| compound | space group | system | theory | remark | result |
|---|---|---|---|---|---|
| Cu₆₆W₇P₂₇ amorphous alloy | - | - | ML-r2SCAN | a learned potential made the glass | dens. 7.97 g/cc |
| CrInTeO₆ | Cc | - | ML-r2SCAN and HSE06 | - | ε(0) 11.1 |
| aluminium | I4/mmm | isolated Bi impurity | ML-r2SCAN | - | enthalpy of solution from the pure element 1.81 eV |
| GaMg₂AgO₄ | I4̄2m | - | ML-G0W0 with spin-orbit coupling | - | estimated bandgap energy 3.13 eV |
| TiIn4Te5Se5 | P-1 | - | ML-r2SCAN+rVV10 | - | estimated bandgap energy 0.56 eV |
| Immm Sr₂PdO₃(001)/R3̄m Sr₂NBr(0001) interface | - | - | ML-r2SCAN+rVV10 with HSE06 band edges | - | valence band step from the substrate to the film 1.40 eV |
| amorphous Ta37Sr29Mg23Bi11 oxide | - | - | ML-r2SCAN+rVV10 | a learned potential made the glass | dens. 6.45 g/cc |
| Cmcm YSi(001)/P4̄m2 AlGaAs₂(100) [zincblende (110)] | - | - | ML-r2SCAN+rVV10 with HSE06 band edges | this method failed a lab check | Schottky barrier height for electrons 0.91 eV |
| F-43m ZnS(100) on Ibam SiS2(010) | - | - | ML-r2SCAN+rVV10 with HSE06 band edges | - | valence band step from the substrate to the film 1.57 eV |
| TiSr₂GeSe₄ | R3̄m | - | ML-r2SCAN | - | estimated bandgap energy 0.07 eV |
| MnLaAsO(102) surface | P4/nmm | from the bulk band edges | ML-HSE06 | - | ionization potential 4.10 eV |
| ordered MoTe₀.₅S₁.₅ | P3m1 | Mg dopant on a Mo site | ML-r2SCAN+rVV10 with HSE06 band edges | further charges may be stable | (0/−) defect level above the top of the valence band 0.23 eV |
| Hf₂Ni₉O₁₂ | C2/m | - | ML-r2SCAN+U | - | shear modulus G 79 GPa |
| CH3Cl3S | P21/c | - | ML-r2SCAN and r2SCAN+rVV10 | - | high-frequency dielectric constant ε_∞ 2.89 |
| Ac12Cr4W4Se3S9O24 | Cm | - | ML-r2SCAN | - | estimated bandgap energy 1.15 eV |
| Tl₃BSe₃ | P2₁/m | Al dopant on a B site, in the growth regime where the defect forms most readily | ML-r2SCAN+rVV10 with HSE06 band edges | further charges may be stable | formation energy with the Fermi level at midgap 0.87 eV |
| La₆Sb₂Se₃S | C2/m | neutral missing Se atom, Se-rich regime | ML-r2SCAN+rVV10 | - | E_f 5.15 eV |
| Na2SrSiS4 | I-42m | neutral S vacancy, S-rich | ML-r2SCAN | - | E_f 3.41 eV |
| HfZnBa₅O₈ | Immm | - | ML-HSE06 | - | estimated bandgap energy 3.67 eV |
| dialuminum trisulfide | C2/m | neutral missing S atom, S-rich regime | ML-r2SCAN | - | E_f 3.23 eV |
| monolayer ZrSe3 on W(100) | - | - | ML-r2SCAN+rVV10 with HSE06 band edges | this method failed a lab check | Schottky barrier height for electrons 0.12 eV |
| ErPtSi | Pnma | (110) surface | ML-r2SCAN | - | specific surface energy 1.62 J/m² |
| CaZnTi2O6 | R3 | neutral O vacancy, O-rich | ML-r2SCAN | - | E_f 5.56 eV |
| NbMn2Ga5 | P4/mmm | Ga and Nb on each other's sites, charge: 0 | ML-r2SCAN | - | defect formation energy E_form of a closely spaced antisite pair 1.71 eV |
| amorphous Si93Ti7 oxynitride with 10% N | - | - | ML-r2SCAN | a learned potential made the glass | ΔE_f -2.70 eV/atom |
| barium digermanate | C2/c | - | ML-r2SCAN | - | valence-band hole effective mass 3.8 m₀ |
| HgCd₂S₃ | Cmc2₁ | - | ML-HSE06 | - | estimated bandgap energy 1.61 eV |
| LaY3Ni4Pd8 | P-42m | (001) surface | ML-r2SCAN | - | workfunction 2.74 eV |
| film of Re₃Ir on amorphous Al₂O₃ | - | - | ML-r2SCAN | a learned potential made the glass; this method failed a lab check | EWF 4.50 eV |
| SrSnₓTi₁₋ₓO₃ (x = 0.25)/SrGeO₃ (substrate: BaTiO₃(001)) | - | - | an ML model of a dielectric-dependent hybrid + spin-orbit coupling | this method failed a lab check | conduction band step from the first layer to the second layer -1.47 eV |
| Na₃La₂Al₃O₉ | Amm2 | - | ML-r2SCAN | - | high-frequency dielectric constant ε_∞ 3.31 |
| Li₂SbSe₃ | P1̄ | - | ML-r2SCAN+rVV10, quasi-harmonic to first order | - | r2SCAN-calculated average linear thermal expansivity at T = 300 K 26.7 ×10⁻⁶ K⁻¹ |